Neural-network predictions for real and hypothetical materials (not calculations).

At the ML-r2SCAN+rVV10 level, amorphous Nb66Ti34 oxide (remark: a learned potential made the glass) shows a formation energy per atom of -3.0 eV/atom.

According to ML-r2SCAN+rVV10, glassy In0.55Zn0.23Sn0.13Ga0.09O1.45 (remark: a learned potential made the glass) has a formation energy per atom of -1.8 eV/atom.

At the ML-r2SCAN+rVV10 level, glassy Ta0.68Mg0.32O2.02 (remark: a learned potential made the glass) shows a formation energy per atom of -3.0 eV/atom.

According to ML-r2SCAN+rVV10, glassy Ta0.18B0.82 (2.171 g/cm3) (remark: a learned potential made the glass) has a formation energy per atom of 0.0 eV/atom.

According to ML-r2SCAN+rVV10, amorphous Ge26Ag3Te48S23 (remark: a learned potential made the glass) has a formation energy per atom of 0.0 eV/atom.

According to ML-r2SCAN+rVV10, amorphous Si41H33Ti26 oxide (remark: a learned potential made the glass) has a formation energy per atom of -2.8 eV/atom.

According to ML-r2SCAN+rVV10, glassy zirconium aluminum lanthanum oxynitride (Al/(Zr+Al+La) = 0.33, La/(Zr+Al+La) = 0.07, N/(N+O) = 0.63) (remark: a learned potential made the glass) has a formation energy per atom of -2.2 eV/atom.

At the ML-r2SCAN+rVV10 level, glassy Ge0.38Si0.39Se0.23 (remark: a learned potential made the glass) shows a formation energy per atom of 0.0 eV/atom.

According to ML-r2SCAN+rVV10, glassy Sb0.17Te0.33Se0.27S0.23 (remark: a learned potential made the glass) has a formation energy per atom of 0.0 eV/atom.

At the ML-r2SCAN+rVV10 level, glassy Sb0.11S0.89 (remark: a learned potential made the glass) shows a formation energy per atom of 0.0 eV/atom.

According to ML-r2SCAN+rVV10, glassy Ta0.75Hf0.21Nb0.04O2.395 (remark: a learned potential made the glass) has a formation energy per atom of -3.2 eV/atom.

According to ML-r2SCAN+rVV10, amorphous La59Ta41 oxynitride with 15% N (remark: a learned potential made the glass) has a formation energy per atom of -3.2 eV/atom.

At the ML-r2SCAN+rVV10 level, amorphous Si53Al27Ni20 oxide (remark: a learned potential made the glass) shows a formation energy per atom of -2.8 eV/atom.

According to ML-r²SCAN, melt-quenched amorphous Co0.54Zr0.11B0.04P0.31 (remark: a learned potential made the glass) has a formation energy per atom of -0.5 eV/atom.

At the ML-r2SCAN+rVV10 level, glassy Ga0.28Hf0.1Ge0.22S0.4 (remark: a learned potential made the glass) shows a formation energy per atom of -0.5 eV/atom.

At the ML-r²SCAN level, amorphous Fe75Ni15B6Ta4 (remark: a learned potential made the glass) shows a formation energy per atom of 0.1 eV/atom.

At the ML-r2SCAN+rVV10 level, glassy Ag0.13Ge0.43Te0.14Se0.3 (remark: a learned potential made the glass) shows a formation energy per atom of 0.0 eV/atom.

According to ML-r2SCAN+rVV10, glassy Ga0.37Ca0.35Si0.22B0.06O1.435 (remark: a learned potential made the glass) has a formation energy per atom of -2.7 eV/atom.

At the ML-r2SCAN+rVV10 level, glassy Si0.57In0.43O1.785 (remark: a learned potential made the glass) shows a formation energy per atom of -2.5 eV/atom.

At the ML-r2SCAN+rVV10 level, glassy As0.19Sb0.3Se0.51 (remark: a learned potential made the glass) shows a formation energy per atom of -0.1 eV/atom.

According to ML-r2SCAN+rVV10, amorphous Si94Zr6 oxynitride with 65% N (remark: a learned potential made the glass) has a formation energy per atom of -1.7 eV/atom.

At the ML-r2SCAN+rVV10 level, glassy Ta0.62Y0.33P0.05O2.17 (remark: a learned potential made the glass) shows a formation energy per atom of -3.3 eV/atom.

At the ML-r2SCAN+rVV10 level, glassy aluminum barium oxynitride (Ba/(Al+Ba) = 0.41, N/(N+O) = 0.14) (remark: a learned potential made the glass) shows a formation energy per atom of -2.9 eV/atom.

At the ML-r2SCAN+rVV10 level, glassy Hf0.62La0.24Ta0.14O1.95 (remark: a learned potential made the glass) shows a formation energy per atom of -3.7 eV/atom.

According to ML-r2SCAN+rVV10, glassy Hf0.55Y0.23Al0.12Ta0.1O1.875 (remark: a learned potential made the glass) has a formation energy per atom of -3.7 eV/atom.

According to ML-r2SCAN+rVV10, glassy Si0.84Ta0.16O2.08 (remark: a learned potential made the glass) has a formation energy per atom of -3.0 eV/atom.

According to ML-r2SCAN+rVV10, glassy yttrium hafnium oxynitride (Hf/(Y+Hf) = 0.25, N/(N+O) = 0.42) (remark: a learned potential made the glass) has a formation energy per atom of -2.9 eV/atom.

According to ML-r2SCAN+rVV10, glassy Zn0.1Si0.24Se0.66 (remark: a learned potential made the glass) has a formation energy per atom of -0.4 eV/atom.

According to ML-r2SCAN+rVV10, amorphous Si63B37 oxynitride with 40% N (remark: a learned potential made the glass) has a formation energy per atom of -2.0 eV/atom.

According to ML-r2SCAN+rVV10, glassy Si–B–N (8 at.% Si, 80 at.% B and 12 at.% N, 2.698 g/cm3) (remark: a learned potential made the glass) has a formation energy per atom of 0.0 eV/atom.

According to ML-r2SCAN+rVV10, amorphous Ba44Zr35Mg21 oxide (remark: a learned potential made the glass) has a formation energy per atom of -3.3 eV/atom.

At the ML-r2SCAN+rVV10 level, glassy In0.21Ge0.07Te0.68S0.04 (remark: a learned potential made the glass) shows a formation energy per atom of -0.1 eV/atom.